These calculated values have been blurred a little, so none is exact

{"compound": "wurtzite GaN", "space_group": "P63mc", "system": "In on Ga's site next to P on N's site", "method": "approximate HSE06", "Fermi-level-dependent binding energy at mid-gap [eV]": -0.03}
{"compound": "m-HfO2", "system": "Ti-on-Hf substitution and F at an interstitial site side by side", "method": "approximate HSE06", "remark": "the host may rearrange around Ti_Hf–F_i(0); Ti_Hf–F_i can rearrange into a lower defect; the host may rearrange around F_i(0); F_i can rearrange into a lower defect", "neutral-state association energy [eV]": 0.47}